Surrogate-model predictions

Task: estimate the ML-estimated HSE06 result for substitutional Sn on the C sublattice diffusing with a C vacancy carrying total charge -2 in SiC [F-43m] (3C).
Answer: migration enthalpy 5.31 eV

Q: What does ML-predicted DFT-HSE06 give for Cd on Si's site next to interstitial vanadium (V, which isn't a vacancy) in β-Si3N4 [P63/m]?
A: The E$_{b}$ for E$_{F}$ at the VBM (positive means attraction) is 1.44 eV.

Task: estimate the estimated HSE06 result for the +1 state of W(i) in ZrO2 [P21/c] (monoclinic).
Answer: migration barrier 2.9 eV

Q: What does surrogate HSE06 give for the N-on-O substitution and interstitial C on neighbouring sites in wurtzite BeO?
A: The complex binding energy with E_F at the conduction band's bottom is -0.78 eV.